Estimates for ideal, clean interfaces

{"compound": "film of Hf2Ge(112) (I4/mcm) on ZrRh3(111) (Pm-3m)", "method": "ML-estimated r²SCAN+rVV10", "work of separation [J/m^2]": 4.5}
{"compound": "Li(110) on a MoB(112) substrate", "method": "ML-estimated r²SCAN+rVV10", "remark": "this method has passed no lab check, and failed one on pairs that react", "work of separation [J/m^2]": 2.39}
{"compound": "film of CdZnTe2(100) (P-4m2) [zincblende (110)] on FeSi(100) (P213)", "method": "ML-estimated r²SCAN+rVV10", "work of separation [J/m^2]": 1.18}
{"compound": "film of Ru2B3(10-12) (P63/mmc) on WSi2(001) (I4/mmm)", "method": "ML-estimated r²SCAN+rVV10", "work of separation [J/m^2]": 3.84}
{"compound": "film of NbAs(101) (I41md) on CoPt(101) (P4/mmm)", "method": "ML-estimated r²SCAN+rVV10", "work of separation [J/m^2]": 3.15}
{"compound": "P4/mbm Hf3Ge2(100) on Immm Nb3B4(001)", "method": "ML-estimated r²SCAN+rVV10", "work of separation [J/m^2]": 4.15}
{"compound": "Ni(111) on a ZnO(11−20) substrate", "method": "ML-estimated r²SCAN+rVV10", "remark": "this method failed a lab check: a work of adhesion's change between two substrates", "work of separation [J/m^2]": 1.78}
{"compound": "Sr(001) on a VN(110) substrate", "method": "ML-estimated r²SCAN+rVV10", "remark": "this method has passed no lab check, and failed one on pairs that react", "work of separation [J/m^2]": 2.21}